Estimates, from a fitted model

Columns: ML-estimated fundamental gap [eV]; ML-estimated thermal conductivity κ [W/(m K)]; ML-estimated formation enthalpy [eV/at.]; ML-estimated bulk modulus [GPa]
HfTe0.16O1.84 is 3.30 4.00 -3.61 173
BaAsClO2 is 4.15 1.45 -2.32 39.4
NaScI4 is 3.03 0.77 -1.40 12.9
ZrNa2TeO6 is 3.64 3.73 -2.32 138
Bi3O4 is 2.60 1.38 -1.20 52
K2SrGeS4 is 3.76 1.32 -1.46 26.8
FeNd4Sb2S10 [Pbcm, no. 57] is 0.94 0.90 -1.55 63
SrN3Cl is 5.05 1.90 -0.90 40.5
Bi0.75B0.25HOS is 2.03 0.95 -0.90 34.5
BaMgBi0.4P0.6F [P4/nmm, no. 129] is 1.38 2.25 -2.15 48.1
Nd0.05La0.95OBr is 5.31 2.42 -3.36 57
Cu6La5O4Se7 is 2.12 1.62 -1.97 73
V3Li2O8 is 1.20 2.39 -2.45 56
Cd0.94Mn0.06I2 is 3.39 0.78 -0.70 19.0
AgScSe2 is 1.35 1.08 -1.24 61
Ca0.75Ba2.25Fe2Si3O12 is 2.69 3.26 -2.94 101
Zn0.44Mg0.56Ga2O4 is 4.79 8.0 -2.38 189
Pb2BrOF is 3.13 0.55 -1.56 36.6
Al0.99Ga0.02As0.98P0.01 is 2.20 30.0 -0.59 74
Pb3Rb2C3O9F2 is 4.28 0.82 -1.77 45.2
TiCl3.8Br0.2 is 3.62 1.00 -1.72 7.6
Ga2O2.7La0.3 is 3.87 4.19 -2.34 125
Al2Cd3Si3S12 is 3.55 1.28 -0.99 45.7
Ce0.14Zn6.86Sb2O12 is 3.43 5.1 -1.82 163
Cs2SnI3.3Br2.7 is 1.57 0.405 -1.23 10.6
CuNdBaO3 is 2.94 1.75 -2.69 88
InH5C5Cl3 [P21/m, no. 11] is 3.80 1.64 -0.20 9.1
Na0.48Li0.02SiPb1.75S4 is 2.24 0.62 -0.75 33.2
V6Mo8O33 is 1.52 4.43 -2.16 27.7
KRb6Te3I19 is 1.42 0.418 -0.86 13.1
BeSe0.97O0.03 is 3.88 42.9 -0.97 90
GeTe0.8Cu2Se2.2 is 0.78 1.50 -0.26 62